Properties predicted by machine learning for possibly hypothetical materials:

ML-HSE06 with spin–orbit coupling predicts that the interface of Ge0.71875Si0.28125 with Ge0.9375Si0.0625 (substrate: Ge0.9Sn0.1(001)) (remark: this method failed a lab check) has an electron barrier from the first layer into the second of 0.11 eV. ML-r2SCAN+rVV10 predicts that double-layer AlBi2S4Cl (remark: this method failed a lab check) has a work of separation of 0.371 J/m². ML-hybrid DFT (HSE06) predicts that a (112)-oriented ordered Mg0.5Zn0.5Te surface in P-4m2 (from the bulk band edges) has an ionization potential of 5.98 eV. ML-DFT (r2SCAN) gives Rb2K3AuAs2 in P63/mmc (at 300 K) an isotopically pure lattice thermal conductivity of 0.63 W/(m K).